Machine-learning estimates, not calculations

## 4H-SiC (P63mc), interstitial Li next to interstitial Na
ML-predicted HSE06 results
remark: shallow levels aren't counted
ε(+2/0) measured down from the conduction band edge: 0.66 eV